Predictions of a model fitted to DFT (not calculations)

NaZnF3 (P1) was studied in ML-r2SCAN, where its mean electron effective mass equals 0.52 electron masses.
Within ML-r2SCAN, Na4Cu2WSe4S2 (Pna21, no. 33) is found to have a mean electron effective mass of 3.3 electron masses.